Machine-learning estimates, not calculations

Within ML-estimated HSE06, the 0 state of P atom at an interstitial site in ZnTe (zinc-blende) is found to have a migration barrier of 0.5 eV. Y atom at an interstitial site in charge state +3 in wurtzite GaN was studied in ML-r2SCAN, where its energy barrier for diffusion (excluding formation) equals 1.62 eV. Within ML-estimated r2SCAN, Ni_Ca + V_Ca complex [-2] in CaF2 (fluorite-type) is found to have an activation energy for migration of 1.84 eV. Within ML-r2SCAN, Ag atom at an interstitial site in the 0 charge state in MgO (rock-salt) is found to have a rate-limiting migration barrier of 0.29 eV. The +1 state of interstitial F in TiO2 [P42/mnm] (rutile) was studied in ML-predicted r2SCAN, where its rate-limiting migration barrier equals 1.5 eV. C migration by the vacancy mechanism in Sc2O3 [Ia-3] (bixbyite, on O's site, paired with a vacancy of O, charge 0) was studied in ML-predicted HSE06, where its migration barrier equals 1.98 eV. Within estimated HSE06, Mn interstitial with charge 0 in zinc-blende InP is found to have a migration energy of 0.64 eV. Within surrogate HSE06, Ru(i) with charge 0 in hafnon, HfSiO4 is found to have a migration barrier of 1.08 eV. Se_int with charge 0 in Al2O3 (corundum) was studied in ML-r2SCAN, where its migration barrier equals 1.53 eV. Within ML-predicted r2SCAN, Pd migration by the interstitial mechanism in ZrO2 [P42/nmc] (tetragonal, charge +2) is found to have a rate-limiting migration barrier of 2.28 eV. Within estimated HSE06, the +3 state of the interstitial Ta atom in ZrSiO4 [I41/amd] (zircon-type) is found to have a migration enthalpy of 0.63 eV. Within ML-predicted r2SCAN, Ta_i with charge +3 in La2O3 [P-3m1] (hexagonal) is found to have a migration energy of 1.73 eV. La migration by the interstitial mechanism in GeO2 [P42/mnm] (rutile, charge +3) was studied in surrogate r2SCAN, where its migration energy equals 1.78 eV. Se on interstitial sites with charge +1 in InGaAs2 [P-4m2] (ordered zinc-blende) was studied in ML-r2SCAN, where its migration barrier equals 0.71 eV. Se substituting O and migrating via a O vacancy, q = +2 in HfO2 [Pca21] (polar orthorhombic) was studied in estimated r2SCAN, where its migration barrier equals 2.01 eV. Within ML-HSE06, Cr interstitial in the +2 charge state in diamond is found to have a rate-limiting migration barrier of 2.53 eV. Diffusing N interstitials in charge state +3 in SiO2 [P3221] (α-quartz) was studied in ML-predicted HSE06, where its kinetic barrier to long-range diffusion equals 1.31 eV. Within ML-predicted r2SCAN, Mo(N) diffusing via V(N) in rock-salt TiN is found to have a migration barrier of 3.74 eV. Within ML-predicted r2SCAN, interstitially diffusing W in the 0 charge state in Cu2O (cuprite) is found to have a diffusion barrier of 1.01 eV. Within ML-estimated r2SCAN, vacancy-mediated Pt diffusion in TiC [Fm-3m] (rock-salt, on C's site, paired with a vacancy of C) is found to have a migration barrier of 4.56 eV. The -3 state of substitutional W on the Cd sublattice diffusing with a Cd vacancy in CdTe (zinc-blende) was studied in ML-estimated r2SCAN, where its migration barrier equals 1.55 eV. The interstitial As atom [0] in 3C-SiC was studied in ML-estimated HSE06, where its hopping barrier for long-range diffusion equals 1.79 eV. Interstitial cobalt diffusion in ZnSe [F-43m] (zinc-blende, charge -1) was studied in ML-predicted HSE06, where its migration barrier equals 0.66 eV. The +1 state of Ni atom at an interstitial site in AlN (wurtzite) was studied in ML-estimated HSE06, where its migration barrier equals 1.03 eV. Se interstitial in the 0 charge state in AlAs [F-43m] (zinc-blende) was studied in ML-r2SCAN, where its activation energy for migration equals 1.13 eV. The -2 state of mobile interstitial Ge in zinc-blende GaP was studied in ML-HSE06, where its migration barrier equals 1.06 eV. Sc migration by the interstitial mechanism in SnO [P4/nmm] (tetragonal, charge +1) was studied in ML-r2SCAN, where its migration barrier equals 0.91 eV. P migration by the vacancy mechanism in NiSi2 [Fm-3m] (fluorite-type, on Ni's site, paired with a vacancy of Ni) was studied in ML-predicted r2SCAN, where its kinetic barrier to long-range diffusion equals 2.66 eV. Within ML-predicted r2SCAN, Br_Si bound to a nearest-neighbour Si vacancy in TiSi2 (C54) is found to have a hopping barrier for long-range diffusion of 1.07 eV. Arsenic migration by the interstitial mechanism in Si [Fd-3m] (diamond-cubic, charge +3) was studied in estimated r2SCAN, where its migration enthalpy equals 1.43 eV. Within ML-estimated r2SCAN, Zn migration by the interstitial mechanism in SiGe [F-43m] (ordered zinc-blende, charge +1) is found to have an energy barrier for diffusion (excluding formation) of 0.48 eV. S_As + V_As complex carrying total charge 0 in GaAs [F-43m] (zinc-blende) was studied in estimated r2SCAN, where its long-range migration barrier equals 2.69 eV.